Values estimated by a neural network for materials that may not exist (not simulated directly).

We ran ML-r²SCAN+rVV10 on hexagonal Bi2Fe3Ge [P63/mmc, hexagonal] and found that its bulk modulus is 57 GPa.